Estimates for ideal, clean interfaces

1. I4/mcm Ba3SiO5(001) on Fm-3m Cs2ZrCl6(100): ML-r2SCAN+rVV10 work per unit area to separate the interface into two free surfaces 0.38 J/m²
2. film of CuAlO₂ (011̄2) (R3̄m) on CuCrO₂ (011̄2) (R3̄m): ML-r2SCAN+rVV10 work per unit area to separate the interface into two free surfaces 2.42 J/m²